Neural-network predictions for known or invented materials (not first-principles results).

Compound & Symmetry & Method & Remark & Highest Γ-point phonon frequency [cm-1] \\
\hline
KPdTe5W3 & R-3 & ML-DFT (r2SCAN) & without LO-TO splitting & 235 \\
O6Sn2Zr & P4_2/nmc & ML-hybrid DFT (HSE06) & without LO-TO splitting & 781 \\
BaMgO16Zr7 & P1 & ML-PBE0 & without LO-TO splitting & 775 \\
Na4IrO4 & P-1 & ML-DFT (r2SCAN) & without LO-TO splitting & 699 \\
AsLiSr & Pnma & ML-r²SCAN+rVV10 & without LO-TO splitting & 363 \\
GaSbSe & Pbam & ML-DFT (r2SCAN) & without LO-TO splitting & 261 \\
BO3Sb & Cc & ML-r²SCAN+rVV10 & without LO-TO splitting & 1314 \\
WNbO4 & P-1 & ML-HSEsol & without LO-TO splitting & 816 \\
B3Ba4KN6 & Amm2 & ML-DFT (r2SCAN) & without LO-TO splitting & 1754 \\
BaDy2Se4 & Pnma & ML-r²SCAN+rVV10 & without LO-TO splitting & 211 \\
Ca2O4Si & Pnma & ML-r²SCANh & without LO-TO splitting & 955 \\
CsLiS & P4/nmm & ML-DFT (r2SCAN) & without LO-TO splitting & 366 \\
Na2Mn2Cl7 & C2/m & ML-r²SCAN+U+rVV10 & without LO-TO splitting & 327 \\
Be9Pt3Te16Zr12 & I-43d & ML-DFT (r2SCAN) & without LO-TO splitting & 539 \\
Au2In3Sr2Ti3 & Pnma & ML-DFT (r2SCAN) & without LO-TO splitting & 227 \\
N4OTa4 & I4/m & ML-DFT (r2SCAN) & without LO-TO splitting & 682 \\
BiBr6InSn & P-31c & ML-r²SCAN+rVV10 & without LO-TO splitting & 163 \\
Lu2MoO6 & P321 & ML-r²SCANh & without LO-TO splitting & 839 \\
Ba6CaO24Sc4Ta4Zn & C2/c & ML-DFT (r2SCAN) & without LO-TO splitting & 831 \\
Ge3Ti2Zn & Amm2 & ML-DFT (r2SCAN) & without LO-TO splitting & 294 \\
Ba2InO6Ru & P-3m1 & ML-DFT (r2SCAN) & without LO-TO splitting & 749 \\
La3AlS6 & Cmc21 & ML-r²SCAN+rVV10 & without LO-TO splitting & 442 \\
L10 CdPt & - & ML-DFT (r2SCAN) & without LO-TO splitting & 176 \\
Cr3VTe8 & P1 & ML-DFT (r2SCAN) & without LO-TO splitting & 257 \\
Sn4VZr & Cmmm & ML-DFT (r2SCAN) & without LO-TO splitting & 236 \\
Be2InTaN4 & Pmn21 & ML-DFT (r2SCAN) & without LO-TO splitting & 878 \\
AsLiPtS2 & P2_1 & ML-r²SCANh & without LO-TO splitting & 419 \\
CrO6PrTe & P-31c & ML-r²SCAN+U & without LO-TO splitting & 738 \\
Bi3O4At & P4/mmm & ML-DFT (r2SCAN) & without LO-TO splitting & 520 \\
ordered LaSb0.2P0.8 & C2/m & ML-DFT (r2SCAN) & without LO-TO splitting & 250 \\
ordered Sr0.75Ca0.25O & Cmmm & ML-r²SCAN+rVV10 & without LO-TO splitting & 452 \\
O6ScSnW & P4_2nm & ML-r²SCAN+U & without LO-TO splitting & 817 \\